Surrogate-model predictions

tetragonal NbPd3(112)/rhombohedral LiCoO2(10-14) junction by ML-estimated r2SCAN+rVV10 (remark: this method failed a lab check: work of separation) → work of separation 2.47 J/m²
tetragonal Nb3B2(111)/β-Ta2N(11-2-1) junction by ML-estimated r2SCAN+rVV10 → work of separation 5.14 J/m²
hexagonal Sc5Ge3(0001)/hexagonal V2AlC(0001) junction by ML-estimated r2SCAN+rVV10 → work of separation 3.88 J/m²
P-43m Cu3TaS4(110) on F-43m GaN(110) by ML-estimated r2SCAN+rVV10 → work of separation 1.06 J/m²
bcc Nb(110)/monoclinic Ni3Sn4(100) junction by ML-estimated r2SCAN+rVV10 → work of separation 3.37 J/m²
CsCl-type PrHg(111)/hexagonal ScB2(10-11) junction by ML-estimated r2SCAN+rVV10 → work of separation 2.15 J/m²
P6/mmm YSi2(10-10) on P21212 Pd7Se4(010) by ML-estimated r2SCAN+rVV10 → work of separation 2.76 J/m²
bcc Cs(110)/trigonal SrMg2N2(0001) junction by ML-estimated r2SCAN+rVV10 (remark: this method failed a lab check: work of separation) → work of separation 0.24 J/m²